ML estimates for materials that may not exist

When C<sub>8</sub>H<sub>8</sub>FeN<sub>4</sub>O<sub>2</sub>Se<sub>2</sub> in P2<sub>1</sub>/c, no. 14 is calculated with ML-r2SCAN+rVV10, the hole mass is 8 m_e.
We ran ML-r2SCAN+rVV10 on BaSr5Te6 in C2/m and found that its mean electron mass is 0.4 electron masses.
We ran ML-r2SCAN with HSE06 band edges on the zinc vacancy in BeZn<sub>2</sub>P<sub>2</sub> in P4<sub>2</sub>/nmc, no. 137 (in the growth that favours it most) (remark: further charges may be stable) and found that its formation energy with Fermi level in mid gap is 0.3 eV.
We ran ML-r2SCAN+rVV10 on Be<sub>2</sub>Zn<sub>2</sub>GeS<sub>6</sub> in Cc, no. 9 (temperature: 300) and found that its mean lattice thermal conductivity with one isotope of each element at 300 K by the Boltzmann equation in r2SCAN is 11 W/(m K).
When Li4InSn2Rh3S10 in Cm is calculated with ML-r2SCAN meta-GGA, the electronic permittivity by r2SCAN is 10.
We ran ML-r2SCAN meta-GGA on Ca<sub>2</sub>SiO<sub>4</sub> in P4<sub>1</sub>22, no. 91 and found that its electronic permittivity is 3.2.
We ran ML-r2SCAN+rVV10 on the (120) surface of Ag2SiO3 in Aem2 and found that its surface energy is 0.9 J/m².
When amorphous Ta<sub>18</sub>P<sub>4</sub>Te<sub>78</sub> is calculated with ML-r2SCAN meta-GGA (remark: a learned potential made the glass), the density is 6.4 g/cm³.
We ran ML-r2SCAN meta-GGA on Rb<sub>3</sub>Zr<sub>2</sub>TiP<sub>3</sub>O<sub>12</sub> in P2<sub>1</sub>, no. 4 and found that its mean electron mass is 7 electron masses.
We ran ML-r2SCAN meta-GGA on the (110) facet of BaCd(O<sub>2</sub>)<sub>2</sub> in I4<sub>1</sub>/a, no. 88 and found that its ionization potential is 4.3 eV.
When a silicon-for-plutonium substitution in PaPuO<sub>6</sub> in I4/m, no. 87 is calculated with ML-DD-RSH-CAM (remark: further charges may be stable), the transition level above valence band (0/-1) is 2.5 eV.
We ran ML-r2SCAN meta-GGA on Cs<sub>3</sub>ScV<sub>2</sub>O<sub>8</sub> in P-3m1, no. 164 and found that its electronic permittivity by r2SCAN is 3.4.